Surrogate-model predictions

wurtzite AlN, In-Y pair (In_Al–Y_Al) by ML-HSE06 (remark: shallow levels aren't counted) => transition level above valence band (+1/0) 0.13 eV
CuAu-I ordered In0.5Ga0.5As (P-4m2), As-F pair (As_i–F_i), long-range-ordered alloy by ML-HSE06 (remark: shallow levels aren't counted) => transition level above valence band (+1/0) 0.32 eV